compound & symmetry & method & interband contribution to ε_2 at 1 eV \\
\hline
U2ScIn & P4/mmm & ML-r2SCAN meta-GGA & 48.8 \\
S₃Zn₄ & I4/mmm, No. 139 & ML-r2SCAN meta-GGA & 2.66 \\
W3Cu4Ga2 & P-62m & ML-r2SCAN meta-GGA & 37.5 \\
La2CoSi3In2 & P3m1 & ML-r2SCAN meta-GGA & 27.4 \\
Sb₄Ru₂Al₅ & P2/m, No. 10 & ML-r2SCAN meta-GGA & 20.2 \\
AgRu₅Ge & P4/mmm, No. 123 & ML-r2SCAN meta-GGA & 66 \\
Sr₂RhIrZn₆ & R-3m, No. 166 & ML-r2SCAN meta-GGA & 17.8 \\
Li₆Zr₈Sn₆Ge₄C₇ & I4/mmm, No. 139 & ML-r2SCAN meta-GGA & 21.6 \\
CaAg₂InIr & Imm2, No. 44 & ML-r2SCAN meta-GGA & 26.9 \\
La4PSe3 & Cmmm & ML-r2SCAN+rVV10 & 4.29 \\
V₄TeMn₅ & P4/mmm, No. 123 & ML-r2SCAN meta-GGA & 24.6 \\
Ta₅GaSi₂ & I4/mcm, No. 140 & ML-r2SCAN meta-GGA & 39.7 \\
InPd₆Co & P4/mmm, No. 123 & ML-r2SCAN meta-GGA & 43.4 \\
Ca₄MgSn₃ & I4/mcm, No. 140 & ML-r2SCAN meta-GGA & 8.6 \\
CdIn₂Bi & I-4m2, No. 119 & ML-r2SCAN+rVV10 & 74 \\
GeSb₃Te₆ & R-3m, No. 166 & ML-r2SCAN+rVV10 & 18.7 \\
Ca6Mg3Ag & P21/m & ML-r2SCAN meta-GGA & 25.4 \\
Zn₃Ga₁₆CoPt₄ & R-3m, No. 166 & ML-r2SCAN meta-GGA & 43.3 \\
Nb₂NiPt & Amm2, No. 38 & ML-r2SCAN meta-GGA & 44.8 \\
CaRuAl₂ & P4/mmm, No. 123 & ML-r2SCAN meta-GGA & 18.6 \\
Sr₂Cu₁₇ & R-3m, No. 166 & ML-r2SCAN meta-GGA & 35.4 \\
Co₃Si & Pmmn, No. 59 & ML-r2SCAN meta-GGA & 39.4 \\
Nb₈SiGeSe₁₆ & P3₁, No. 144 & ML-r2SCAN+rVV10 & 5.21 \\
Th2Ir3Al & R-3m & ML-r2SCAN meta-GGA & 34.9 \\
La₂Ni₄CuAs₃ & P-4m2, No. 115 & ML-r2SCAN meta-GGA & 24.5 \\
YFe₈Ag₃ & Pnma, No. 62 & ML-r2SCAN meta-GGA & 38.1 \\
Sc2Hf6N7 & Fm-3m & ML-r2SCAN meta-GGA & 34.4 \\
Y₆FeSb₃S₂ & C2/m, No. 12 & ML-r2SCAN meta-GGA & 16.5 \\
PuV₃ & Pm-3m, No. 221 & ML-r2SCAN meta-GGA & 51.1 \\
Sn₃InAs₄ & Immm, No. 71 & ML-r2SCAN+rVV10 & 8.5 \\
Y₂Ta₂GeSi & P4mm, No. 99 & ML-r2SCAN meta-GGA & 17.8 \\
LiCa2Si & Fm-3m & ML-r2SCAN meta-GGA & 3.55 \\